The following values are all machine-learning estimates of the named functional's results, rather than calculations or measurements. Some random noise has been added.

What does ML-estimated HSE give for the stepwise interstitial binding energy of the Cl interstitial held at a single Si4V defect in Ge (remark: all defects neutral)? 2.8 eV.
The ML-estimated HSE number for the binding energy (positive if they attract) (between neutral defects) of the manganese–carbon complex (Mn_Ge–Cᵢ) in zinc blende Si₀.₅Ge₀.₅ (F4̄3m, No. 216, compositionally ordered alloy) is about 2.5 eV.
The ML-estimated HSE prediction for the cluster binding energy (isolated neutral vacancy and dopants minus the neutral cluster) of a vacant site bordered by four Sn in substitutional positions in diamond-cubic Ge (Fd3̄m, cubic) is 2.5 eV.
ML-estimated HSE cumulative binding energy for a vacant site bordered by one Te and two Sb in substitutional positions in diamond cubic Si (#227) (remark: all defects neutral): 6.1 eV.
For the Fe_i-Ag_Ge associate in zinc-blende Si0.5Ge0.5 (ordered alloy), the binding energy (positive if they attract) (between neutral defects) expected from ML-estimated HSE is about 1.41 eV.
Going by ML-estimated HSE, the total association energy (energy released when the vacancy and all dopants come together, all species neutral) for the vacancy-dopant cluster SbBe2V in diamond cubic Si should be about 4.9 eV.
The ML-estimated HSE number for the interstitial binding energy (relative to the existing neutral cluster and a distant neutral interstitial, positive if bound) of a single BeV defect in α-Ge with Mn at an interstitial site attached is 3.2 eV.
